None of the values below was calculated or measured; each is a machine-learned estimate of what the named method would yield. Some random noise has been added.

Question: For Pt(111) deposited over 4.3e14 atoms/cm² of chlorine on SrF2(110) (remark: this method failed a lab check: a work of adhesion's change between two substrates), what is the relaxed film-substrate work of separation in ML-estimated r2SCAN+rVV10? Answer: about 0.5 J/m².
For a system consisting of Al3Sc(111)/rock salt-structured TaN(001) with a sheet density of 2.8e14 magnesium atoms per cm² between film and substrate (remark: this method has passed no lab check, and failed one on pairs that react), the ML-estimated r2SCAN+rVV10 work of separation (relaxed separated slabs minus the joined interface, per unit area, with the impurity on its preferred side) is about 1.4 J/m².
ML-estimated HSE06 | the Y–S complex (Y_Ge–S_i) in zinc blende Si0.5Ge0.5 (F-43m, no. 216, an ordered alloy) | binding energy (positive if they attract) (between neutral defects) | 2.1 eV
At the ML-estimated HSE06 level, the incremental binding energy (separate cluster and interstitial minus the combined complex, all neutral) for the vacancy-dopant cluster AlV in Si (elemental silicon) with the boron interstitial attached is 6.1 eV.
For a system consisting of an extra platinum atom between lattice sites attached to a dopant-vacancy complex of composition AsV in silicon, the ML-estimated HSE06 trap binding energy (last interstitial only, all species neutral, positive if trapped) is 4.7 eV.
